Estimated by a model fitted to DFT

{"formula": "tetragonal WSi2(101) on a trigonal TiTe2(0001) substrate", "xc": "surrogate r2SCAN+rVV10", "interfacial work of separation [J/m²]": 0.6}
{"formula": "I4/mmm Gd2BiO2(103) on R-3m RbDyO2(10-14)", "xc": "surrogate r2SCAN+rVV10", "remark": "this method failed a lab check: work of separation", "interfacial work of separation [J/m²]": 0.89}
{"formula": "cubic TiIr3(100) on a fcc Au(100) substrate", "xc": "surrogate r2SCAN+rVV10", "interfacial work of separation [J/m²]": 4.14}
{"formula": "ZrSi2-type HfGe2(001) on a cubic MgSe(100) substrate", "xc": "surrogate r2SCAN+rVV10", "remark": "this method failed a lab check: work of separation", "interfacial work of separation [J/m²]": 0.91}
{"formula": "P42/mnm RuO2(110) on P63/mmc Zr2InN(10-10)", "xc": "surrogate r2SCAN+rVV10", "interfacial work of separation [J/m²]": 2.92}
{"formula": "P4132 Nb3Al2C(100) on C2/m NbTe2(10-1)", "xc": "surrogate r2SCAN+rVV10", "interfacial work of separation [J/m²]": 1.93}
{"formula": "hexagonal NbSe2(0001) on a rhombohedral CuFeO2(01-12) substrate", "xc": "surrogate r2SCAN+rVV10", "remark": "this method failed a lab check: work of separation", "interfacial work of separation [J/m²]": 0.6}
{"formula": "cubic YZn(110) on a cuprite Cu2O(110) substrate", "xc": "surrogate r2SCAN+rVV10", "remark": "this method failed a lab check: work of separation", "interfacial work of separation [J/m²]": 2.9}
{"formula": "hexagonal CuS(0001) on a cubic TmMg(110) substrate", "xc": "surrogate r2SCAN+rVV10", "interfacial work of separation [J/m²]": 3.42}
{"formula": "Pm-3m YB6(111) on R-3m Sr3V2O8(0001)", "xc": "surrogate r2SCAN+rVV10", "remark": "this method failed a lab check: work of separation", "interfacial work of separation [J/m²]": 1.01}
{"formula": "P-3m1 Sc2C(01-11) on P21/m TaSe3(001)", "xc": "surrogate r2SCAN+rVV10", "interfacial work of separation [J/m²]": 2.05}
{"formula": "cubic LaMg(100) on an anti-Ruddlesden-Popper Ca4P2O(001) substrate", "xc": "surrogate r2SCAN+rVV10", "remark": "this method failed a lab check: work of separation", "interfacial work of separation [J/m²]": 0.94}